In place of calculations or measurements, all entries below give a machine-learned model's estimate of what the named method would yield. Some random noise has been added.

Property: relaxed separation work (lower of the values for leaving the impurity on the film or on the substrate); system: Cr(110) in contact with N-ended TaN(11-21) (ε-TaN structure) across an interface containing 5.7e14 Si atoms per square centimetre (remark: not checked against measurements); ML-predicted r2SCAN value: about 2.6 J/m2.
Turning to the Bi(0001)/Ti-ended Ti2AlN(0001) (211 MAX structure) junction incorporating Ti at a coverage of 0.43 ML (remark: this method has passed no lab check, and failed one on pairs that react), the ML-predicted r2SCAN+rVV10 work of separation (relaxed separated slabs minus the joined interface, per unit area, with the impurity on its preferred side) amounts to about 2.74 J/m².
Q: What is the ML-predicted r2SCAN work of separation after relaxation for the Bi(0001)-on-tungsten carbide-type TaN(10-10) interface carrying 8.9 O atoms per square nanometre (remark: not checked against measurements)? A: about 0.72 J/m2.
For Pd(111) in contact with ZrO2(210) (polar orthorhombic hafnia structure) across an interface containing 6.0 atoms/nm² of Cl (remark: this method failed a lab check: a work of adhesion's change between two substrates), the ML-predicted r2SCAN+rVV10 work of separation (relaxed separated slabs minus the joined interface, per unit area, with the impurity on its preferred side) is 0.4 J/m2.
When Ru(0001) deposited over 2.6 atoms/nm² of N on baryte-type BaSO4(100) (remark: this method failed a lab check: a work of adhesion's change between two substrates) is treated with ML-predicted r2SCAN+rVV10, the relaxed adhesion energy (work per area to split the interface, minimized over which surface keeps the impurity) is about 0.8 J/m².
According to ML-predicted r2SCAN, the interfacial work of separation for Ta-ended TaB2(0001) (aluminium diboride structure) covered first with a sheet density of 1.2e15 H atoms per cm² and then with In(101) (remark: not checked against measurements) equals 0.4 J/m2.
Going by ML-predicted r2SCAN+rVV10, the impurity-modified work of separation for the Sn(100)/HfC(001) (rock salt structure) boundary decorated with N at an areal density of 3.7 nm^-2 (remark: this method has passed no lab check, and failed one on pairs that react) should be about 1.1 J/m2.
Our ML-predicted r2SCAN estimate of the interfacial work of separation (both surfaces relaxed, impurity retained by the one that binds it more strongly) for a film of Rh(111) on monazite-type LaPO4(010) with 1.3e15 atoms/cm² of Mn at the interface (remark: not checked against measurements) is 0.8 J/m2.
Note on the interface between Rh(111) and O-ended PtCoO2(0001) (delafossite structure) containing Mn at an areal density of 8.3 nm^-2 (remark: not checked against measurements): relaxed work of separation with ML-predicted r2SCAN is 3.24 J/m2.
According to ML-predicted r2SCAN, the relaxed interfacial work of separation for TiAl(101) deposited over 12.3 atoms/nm² of S on baddeleyite-type HfO2(111) (remark: not checked against measurements) equals 0.0 J/m2.
System: a film of W(110) on Co-ended CoSi(111) (FeSi structure) with B at an areal density of 13.1 nm^-2 at the interface (remark: this method has passed no lab check, and failed one on pairs that react); functional: ML-predicted r2SCAN+rVV10; separation energy per unit area (after relaxation, impurity kept on the side that minimizes the energy): 3.7 J/m².
As for the interface between AgMg(110) and CuAl2-type W2B(101) containing a sheet density of 1.3e15 C atoms per cm² (remark: not checked against measurements), the interfacial work of separation (both surfaces relaxed, impurity retained by the one that binds it more strongly) with ML-predicted r2SCAN comes out at 1.3 J/m2.
The work of separation obtained with ML-predicted r2SCAN for Cd(0001) on B-ended aluminium diboride-type ZrB2(0001) with 2.9 B atoms per square nanometre where the two meet (remark: not checked against measurements) is about 0.7 J/m².
Based on ML-predicted r2SCAN, the relaxed separation work (lower of the values for leaving the impurity on the film or on the substrate) for Os(0001) on CrB-type VB(111) with N impurities at 6.7e14 cm⁻² between them (remark: not checked against measurements) is estimated at 2.8 J/m².
Within the ML-predicted r2SCAN approximation, the relaxed separation energy per unit area for the Ce(001)/Ta2C(01-12) (anti-CdI2 structure) interface with an amount of F equivalent to 1/2 ML (remark: not checked against measurements) takes the value 2.62 J/m2.
ML-predicted r2SCAN+rVV10 work of separation (relaxed separated slabs minus the joined interface, per unit area, with the impurity on its preferred side) for Mg-ended cubic perovskite-type KMgF3(001) coated with Al(001), with P impurities at 1.3e15 cm⁻² at the boundary (remark: this method failed a lab check: a work of adhesion's change between two substrates): about 0.6 J/m2.
The short answer is that the ML-predicted r2SCAN+rVV10 relaxed adhesion energy (work per area to split the interface, minimized over which surface keeps the impurity) for Sn(100) on B-ended aluminium diboride-type HfB2(0001) with an amount of F equivalent to 1/2 ML where the two meet (remark: this method has passed no lab check, and failed one on pairs that react) is 1.77 J/m².
